Estimates for ideal, clean interfaces

According to ML-predicted r²SCAN+rVV10, Ir(100) on a cubic CdS(100) substrate (remark: this method failed a lab check: work of separation) has a work of separation of 2.77 J/m².